Learned estimates of DFT results for real and hypothetical materials (not first-principles results).

Calculations on TaPt2 on InAs(001) with ML-DFT (r2SCAN) yield an interfacial energy σ of 1.1 J m⁻². With ML-DFT (r2SCAN), we obtain for Co deposited on Si (110), with Te segregated at the interface an interfacial energy σ of 1.0 J m⁻². Calculations on a (0001)-oriented surface of AsAtTe in P3m1 with ML-DFT (r2SCAN) yield an E$_{surf}$ of 0.1 J m⁻². Calculations on strontium chlorapatite (Sr$_{5}$(PO$_{4}$)$_{3}$Cl) with ML-DFT (r2SCAN) yield a hole effective mass of 7 mₑ. Calculations on F$_{8}$TaY in P$\bar{1}$ with ML-DFT (r2SCAN) (remark: without LO-TO splitting) yield a highest-frequency Γ mode without LO–TO splitting of 703 1/cm. Calculations on InMgZn$_{2}$ in Amm2 with ML-DFT (r2SCAN) yield an estimated energy gap of 0.0 eV. With ML-hybrid DFT (HSE06), we obtain for the point defect Nb$_\text{Hf}$ in hafnium oxide in P2$_{1}$/c (remark: further charges may be stable) a (0/+1) level relative to the valence band maximum of 3.6 eV. Calculations on the InS (101) [Pnnm]/RbCl (100) [Fm$\bar{3}$m] heterojunction with ML-r2SCAN+rVV10 with HSE06 band edges yield a hole barrier from InS into RbCl of 2.6 eV.